## orthorhombic ScSi2 [Fddd], (001) surface plane
ML-r²SCAN results
tensile surface stress τ averaged over in-plane directions: 1.49 N/m

## monoclinic Ca3Au4In2 [C2/m], (010) surface plane
ML-r²SCAN results
tensile surface stress τ averaged over in-plane directions: 0.51 N/m

## orthorhombic Hf3AlCr2Cu4IrRh4 [Aea2], (111) surface plane
ML-r²SCAN results
tensile surface stress τ averaged over in-plane directions: 1.87 N/m

## tetragonal Zn2IrRh5B2 [P4/mbm], (201) surface plane
ML-r²SCAN results
tensile surface stress τ averaged over in-plane directions: 2.53 N/m

## Ga3BiO8 [Cm], (010) surface
ML-r²SCAN results
tensile surface stress τ averaged over in-plane directions: 0.85 N/m

## tetragonal CeMnInCl6 [P4_2nm], (100) surface plane
ML-r²SCAN+U+rVV10 results
tensile surface stress τ averaged over in-plane directions: 0.18 N/m

## tetragonal Fe2Ir3 [I4/mmm], (101) surface plane
ML-r²SCAN results
tensile surface stress τ averaged over in-plane directions: 2.13 N/m

## ScNiGe [P-62m], (21-31) surface
ML-r²SCAN results
tensile surface stress τ averaged over in-plane directions: 1.57 N/m

## KBa4Bi3O [I4/mcm], (100) surface
ML-r²SCAN+rVV10 results
tensile surface stress τ averaged over in-plane directions: 0.34 N/m

## tetragonal ScNbO4 [I4_1/amd], (110) surface plane
ML-r²SCAN results
tensile surface stress τ averaged over in-plane directions: 2.46 N/m

## cubic CaPtSi [P2_13], (100) surface plane
ML-r²SCAN results
tensile surface stress τ averaged over in-plane directions: 0.47 N/m

## Zr3Ga2 [P4/mbm], (201) surface
ML-r²SCAN results
tensile surface stress τ averaged over in-plane directions: 1.25 N/m

## ZnTi2 [Fm-3m], (110) surface
ML-r²SCAN results
tensile surface stress τ averaged over in-plane directions: 1.52 N/m

## monoclinic Zn3Pt7 [C2/m], (100) surface plane
ML-r²SCAN results
tensile surface stress τ averaged over in-plane directions: 2.20 N/m

## monoclinic Y3Ni4Ga2 [C2/m], (010) surface plane
ML-r²SCAN results
tensile surface stress τ averaged over in-plane directions: 1.14 N/m

## Sn4BiTe4 [C2/m], (10-1) surface
ML-r²SCAN+rVV10 results
tensile surface stress τ averaged over in-plane directions: 0.14 N/m

## trigonal Pt3CuGa2 [P-3m1], (10-11) surface plane
ML-r²SCAN results
tensile surface stress τ averaged over in-plane directions: 2.97 N/m

## NbFe3Co3Si16Mo9 [P-6m2], (20-21) surface
ML-r²SCAN results
tensile surface stress τ averaged over in-plane directions: 2.43 N/m

## tetragonal Sc8Pd3Zn [P4/mmm], (101) surface plane
ML-r²SCAN results
tensile surface stress τ averaged over in-plane directions: 1.14 N/m

## cubic CaTaCoIr [F-43m], (331) surface plane
ML-r²SCAN results
tensile surface stress τ averaged over in-plane directions: 2.14 N/m

## hexagonal Cu [P6_3/mmc], (10-13) surface plane
ML-r²SCAN results
tensile surface stress τ averaged over in-plane directions: 1.76 N/m

## orthorhombic Ti3VN3 [Cmcm], (001) surface plane
ML-r²SCAN results
tensile surface stress τ averaged over in-plane directions: 2.87 N/m

## orthorhombic Ba9Cd3Te15As4S6 [Imma], (121) surface plane
ML-r²SCAN+rVV10 results
tensile surface stress τ averaged over in-plane directions: 0.26 N/m

## orthorhombic Rb2MnGeSe4 [Fddd], (001) surface plane
ML-r²SCAN+rVV10 results
tensile surface stress τ averaged over in-plane directions: 0.12 N/m